Surrogate-model predictions

| Compound | Space group | System | Method | Charge-conserving binding energy for v_Hf(0) + K_i(+1) → v_Hf–K_i(+1) [eV] |
|---|---|---|---|---|
| HfO2 | Pca21 | vacancy on the Hf sublattice in the first coordination shell of interstitial K | ML-estimated HSE06 | 1.98 |